Calculated results with some random noise added

- monoclinic HfO2, N substituting for O complexed with F substituting for O: approximate DFT-HSE06 binding energy (positive if they attract) (F_O(+1) + N_O(+4) → F_O–N_O(+5)) -0.91 eV